# Learned estimates of DFT results for materials that may not exist (not first-principles results)

formula & theory & remark & energy of formation ΔE_f [eV atom⁻¹] \\
\hline
amorphous Ge4S77Se19 & ML-r2SCAN+rVV10 & a learned potential made the glass & 0.1 \\
melt-quenched amorphous BO0.673N0.551 & ML-r2SCAN+rVV10 & a learned potential made the glass & -1.7 \\
amorphous Ge26Sn16Te47Se11 & ML-r2SCAN+rVV10 & a learned potential made the glass & -0.1 \\
melt-quenched amorphous C65H35 (2.215 g/cc) & ML-r2SCAN+rVV10 & a learned potential made the glass & 0.3 \\
melt-quenched amorphous Si34C41N18O7 (at.%, 2.655 g/cc) & ML-r2SCAN+rVV10 & a learned potential made the glass & -0.3 \\
amorphous Fe83B10W7 & ML-r2SCAN & a learned potential made the glass & 0.1 \\
melt-quenched amorphous Ge7Si31Te62 (at.%) & ML-r2SCAN+rVV10 & a learned potential made the glass & 0.0 \\
melt-quenched amorphous (GeO2)0.628(TiO2)0.251(Nb2O5)0.047(SiO2)0.073 & ML-r2SCAN+rVV10 & a learned potential made the glass & -2.3 \\
melt-quenched amorphous (MgO)0.598(Ga2O3)0.22(SnO2)0.183 & ML-r2SCAN+rVV10 & a learned potential made the glass & -2.3 \\
melt-quenched amorphous Ge11Sb8Te81 (at.%) & ML-r2SCAN+rVV10 & a learned potential made the glass & 0.1 \\
a-Fe76Cr9Co5B10 (at.%) & ML-r2SCAN & a learned potential made the glass & 0.1 \\
amorphous Nb48Zr30La22 oxide & ML-r2SCAN+rVV10 & a learned potential made the glass & -3.3 \\
a-Fe58W11Ta10P21 (at.%) & ML-r2SCAN & a learned potential made the glass & -0.1 \\
melt-quenched amorphous (SiO2)0.864(Al2O3)0.085(B2O3)0.051 & ML-r2SCAN+rVV10 & a learned potential made the glass & -2.9 \\
melt-quenched amorphous (Ta2O5)0.429(HfO2)0.443(SiO2)0.129 & ML-r2SCAN+rVV10 & a learned potential made the glass & -3.2 \\
melt-quenched amorphous B0.71Mg0.29O0.84N0.343 & ML-r2SCAN+rVV10 & a learned potential made the glass & -2.1 \\
melt-quenched amorphous Ge9Sb32Te59 (at.%) & ML-r2SCAN+rVV10 & a learned potential made the glass & 0.0 \\
amorphous Ge33Si12Sb15Te40 & ML-r2SCAN+rVV10 & a learned potential made the glass & 0.1 \\
melt-quenched amorphous (Al2O3)0.389(SiO2)0.403(SrO)0.208 & ML-r2SCAN+rVV10 & a learned potential made the glass & -3.2 \\
a-Co79W11Al10 (at.%) & ML-r2SCAN & a learned potential made the glass & 0.1 \\
melt-quenched amorphous Mo15P37Se48 (at.%) & ML-r2SCAN+rVV10 & a learned potential made the glass & -0.2 \\
melt-quenched amorphous Si21Te48S31 (at.%) & ML-r2SCAN+rVV10 & a learned potential made the glass & -0.2 \\
melt-quenched amorphous Hf33Ge19As18Se30 (at.%) & ML-r2SCAN+rVV10 & a learned potential made the glass & -0.8 \\
melt-quenched amorphous Fe40Sr17P43 (at.%) & ML-r2SCAN & a learned potential made the glass & -0.4 \\